PrTa7O19 (P-6c2), neutral O vacancy, O-rich
functional: ML-r²SCAN
E_f: 4.9 eV

Ga₂ZnAuY (I-4m2)
functional: ML-r²SCAN
bulk modulus K: 99 GPa

CrIn₂F₅ (C2/m)
functional: ML-r²SCAN+U+rVV10
bulk modulus K: 32 GPa

PrRb₂SbSe₄ (P2₁/m)
functional: ML-HSE06
high-frequency dielectric constant ε_∞: 6.3

NaPaO3 (R-3)
functional: ML-HSE06
predicted band gap E_g: 5.4 eV

Zn₅Pt₆Mo (Cmmm)
functional: ML-r²SCAN
ħω_p: 4.0 eV

GaSc₃ (P4₂/n), (210) facet
functional: ML-r²SCAN
WF: 3.5 eV

GeBiSe bilayer
functional: ML-r²SCAN+rVV10
remark: this method failed a lab check
separation energy per unit area: 0.32 J/m^2

Y2La2N3 (C2/m), N migration by the interstitial mechanism, path: the easiest
functional: ML-r²SCAN on a learned potential's paths
E_m: 1.1 eV

Fddd silver sulfate (111)/P2/c Lu₂WO₆(100)
functional: ML-r²SCAN+rVV10 with HSE06 band edges
valence band lineup (Ag₂SO₄ measured from Lu₂WO₆): 1.1 eV

Li4Co5Be3O16 (P2), neutral O vacancy, O-rich
functional: ML-r²SCAN+U
E_f: 0.5 eV

Pt(111) on BeO(10−10) (wurtzite structure)
functional: ML-r²SCAN+rVV10 with HSE06 band edges
electron Schottky barrier: 6.2 eV